| Formula | Theory | Remark | Interfacial work of separation [J/m²] |
|---|---|---|---|
| La2Si2O7(011) [P2_1/c] with a BaTiO3(110) [P4mm] overlayer | ML-r²SCAN+rVV10 | this method failed a lab check | 1.1 |
| ScPdSb(100) [F-43m] with a Ga(001) [Cmce] overlayer | ML-r²SCAN+rVV10 | this method failed a lab check | 1.6 |
| Ta2Se(001) [P4/nmm] with a ZrO2(110) [Fm-3m] overlayer | ML-r²SCAN+rVV10 | this method failed a lab check | 0.6 |
| Fm-3m Rh(100) on Fm-3m NaCl(100) | ML-r²SCAN+rVV10 | this method failed a lab check | 0.6 |
| Pm-3m PrB6(111) on Pnma YAlO3(100) | ML-r²SCAN+rVV10 | this method failed a lab check | 1.3 |
| ZnO(11-20) [P6_3mc] with a CaO2(001) [I4/mmm] overlayer | ML-r²SCAN+rVV10 | this method failed a lab check | 0.7 |
| Li3P(0001) [P6_3/mmc] with a ThN(111) [Fm-3m] overlayer | ML-r²SCAN+rVV10 | this method failed a lab check | 1.2 |
| MgH2(101) [P4_2/mnm] with a Cs2S3(110) [Cmc2_1] overlayer | ML-r²SCAN+rVV10 | this method failed a lab check | 0.3 |
| SnSe(010) [Cmcm] with a Li(100) [Im-3m] overlayer | ML-r²SCAN+rVV10 | this method failed a lab check | 1.2 |
| SmSI(0001) [R-3m] with a Ga2O3(100) [C2/m] overlayer | ML-r²SCAN+rVV10 | this method failed a lab check | 0.2 |
| P-3m1 Sm2O2S(0001) on Imma Zn2SnO4(001) [spinel (100)] | ML-r²SCAN+rVV10 | this method failed a lab check | 1.5 |
| Cu(100) [Fm-3m] with a Cu(110) [Fm-3m] overlayer, lattice match 3 | ML-r²SCAN+rVV10 | this method failed a lab check | 3.4 |
| SrMoO4(001) [I4_1/a] with a ScF3(110) [Pm-3m] overlayer | ML-r²SCAN+rVV10 | this method failed a lab check | 1.2 |
| Hf3AlN(001) [Cmcm] with a Zr2Ni(211) [I4/mcm] overlayer | ML-r²SCAN+rVV10 | this method failed a lab check | 3.7 |
| SrO(100) [Fm-3m] with a NbP(001) [I4_1md] overlayer, lattice match 2 | ML-r²SCAN+rVV10 | this method failed a lab check | 1.2 |
| P6/mmm ScB2(10-11) on Cmce Bi2TeO6(010) | ML-r²SCAN+rVV10 | this method failed a lab check | 3.8 |
| P4/nmm Bi2OS2(001) on P-4m2 CdZnTe2(100) [zincblende (110)] | ML-r²SCAN+rVV10 | this method failed a lab check | 0.3 |
| Na2S(111) [Fm-3m] with a Pt(100) [Fm-3m] overlayer, lattice match 2 | ML-r²SCAN+rVV10 | this method failed a lab check | 1.1 |
| WC(10-10) [P-6m2] with a RbH(110) [Fm-3m] overlayer | ML-r²SCAN+rVV10 | this method failed a lab check | 0.8 |
| Fm-3m SrTe(100) on P4/nmm PrOCl(001), fit 2 | ML-r²SCAN+rVV10 | this method failed a lab check | 0.4 |
| Fm-3m BaTe(100) on P-3m1 Nd2O2Se(0001) | ML-r²SCAN+rVV10 | this method failed a lab check | 0.5 |
| TiAl3(101) [I4/mmm] with a Pt2Si(101) [I4/mmm] overlayer | ML-r²SCAN+rVV10 | this method failed a lab check | 3.6 |
| CuCrO2(1-102) [R-3m] with a Nb(100) [Im-3m] overlayer | ML-r²SCAN+rVV10 | this method failed a lab check | 2.5 |
| Nb5Si3(101) [I4/mcm] with a HfSiS(001) [P4/nmm] overlayer | ML-r²SCAN+rVV10 | this method failed a lab check | 1.7 |
| P4/mcc TaTe4(100) on P-31c Ti3O(0001) | ML-r²SCAN+rVV10 | this method failed a lab check | 2.4 |
| IrO2(110) [P4_2/mnm] with an InPO4(010) [Cmcm] overlayer | ML-r²SCAN+rVV10 | this method failed a lab check | 1.4 |
| Sr2PdO3(001) [Immm] with a NbPd3(001) [I4/mmm] overlayer | ML-r²SCAN+rVV10 | this method failed a lab check | 2.0 |
| AlSb(110) [F-43m] with a Mo2GaC(0001) [P6_3/mmc] overlayer | ML-r²SCAN+rVV10 | this method failed a lab check | 2.9 |
| SiC2N4(110) [Pn-3m] with a ZrN(100) [Fm-3m] overlayer | ML-r²SCAN+rVV10 | this method failed a lab check | 1.0 |
| Pm-3m VTc(111) on Pca21 HfO2(100) | ML-r²SCAN+rVV10 | this method failed a lab check | 2.3 |
| TiAlN2(001) [P4/mmm] [rock salt (100)] with a Ti2O(10-10) [P-3m1] overlayer | ML-r²SCAN+rVV10 | this method failed a lab check | 3.9 |
| Tm2O3(110) [Ia-3] with a NaI(100) [Fm-3m] overlayer | ML-r²SCAN+rVV10 | this method failed a lab check | 0.6 |